compound & symmetry & method & result \\
\hline
La$_2$Pd$_3$ZnSb$_4$ & No. 115 & ML-r2SCAN & interband ε2 (1.25 eV) 19.1 \\
In$_3$Sb$_7$Pd$_{24}$Rh$_2$ & No. 150 & ML-r2SCAN & reflectance (633 nm) 61.1 % \\